Rough figures, taken from calculations and perturbed at random.

At the approximate DFT-r2SCAN level, the ΔE_seg (In0.25Ga0.75As bulk → interface) for Sn in place of Ga or In at the interface of In0.25Ga0.75As on GaAs(001) (1.56×10¹⁴ per cm²) is 0.09 eV.
Next is diffusion of oxygen-site nitrogen via oxygen vacancies in bixbyite scandium sesquioxide (singly negative), where approximate DFT-HSE06 puts the highest saddle-point energy for solute jumps at 3.27 eV.
Here the interfacial work of separation for a MoTe2(001) [P21/m]/CdTe(110) [F-43m] junction (remark: this method failed a lab check: work of separation) is given by approximate r2SCAN+rVV10 as about 0.24 J/m2.
For a system consisting of Si on Al's site next to a vacancy of Al in rhombohedral LaAlO3 (R-3c) (remark: the host may rearrange around Si_Al–v_Al(0)), the approximate DFT-r2SCAN metastable E(0/−) - E_VBM is about 0.05 eV.
The entry for Te on As's site next to a vacancy of Al in zinc-blende AlAs (F-43m) (remark: v_Al can rearrange into a lower defect) records the approximate DFT-HSE06 complex binding energy (energy released on pairing) for neutral defects as about 2.60 eV.
If approximate r2SCAN+rVV10 with HSE06 band edges is used for the 2D heterostructure ZrSe2/PtSTe (remark: unreliable, as it has next to no gap), the resulting ΔEc (ZrSe2 relative to PtSTe) is -0.97 eV.
The lowest energy found relative to the nearest-neighbour configuration for defects 3.86 Å apart in charge state 0 obtained with approximate DFT-r2SCAN for the germanium-nitrogen pair (GeAl–NO) in α-aluminum(III) oxide is 1.09 eV.
Approximate r2SCAN+rVV10 with HSE06 band edges | Mg2SiO4(101) [Pnma] grown on Zn2SnO4(101) [Imma] [spinel (111)] | ΔEv (Mg2SiO4 relative to Zn2SnO4) | -0.1 eV
Estimated ΔEc (GeAsSe relative to GeSe) for Pnna GeAsSe(001) on Pnma GeSe(100) (approximate r2SCAN+rVV10 with HSE06 band edges): about -0.36 eV.
The approximate DFT-HSE06 functional places the complex binding energy (energy released on pairing) for neutral defects for the germanium-nitrogen pair (GeIn–NO) in bixbyite diindium trioxide (Ia-3, no. 206) at 1.20 eV.
Question: For selenium substituted for nitrogen at the interface of AlN grown on GaN(0001) (2.85·10¹⁴ at./cm²), what is the ΔE_seg (AlN bulk → interface) in approximate DFT-r2SCAN? Answer: about -0.8 eV.
The grain boundary segregation energy per defect for the Si-doped W Σ3(112) GB (substitution at the compact site), according to approximate r2SCAN (Ansatz, on a learned potential's structure, mesh ang: 24), is -0.39 eV.
Entry for the silver-lithium pair (AgZn–LiZn) in wurtzite zinc monoxide: approximate DFT-HSE06 E(−/2−) - E_VBM = 2.0 eV.
The short answer is that the approximate DFT-r2SCAN ΔE_seg (Si0.75Ge0.25 bulk → interface) for an interfacial Pb_Ge or Pb_Si defect in the Si0.75Ge0.25/Si(110) heterostructure (1.19·10¹⁴ at./cm²) (remark: the alloy is an ordered stand-in) is about -0.03 eV.
For the P dopant occupying Si site 2 in plane 2 of an amorphous Ti0.50Si0.50 contact to Si (2 Ti and 3 Si nearest neighbors, sample 14), we find the approximate HSE06+SOC impurity segregation energy from the bulk to be -1.0 eV.
The approximate DFT-HSE06 functional places the complex binding energy (energy released on pairing) for neutral defects for the sulfur-hydrogen pair (S_C–H_i) in cubic diamond (carbon) at 2.44 eV.
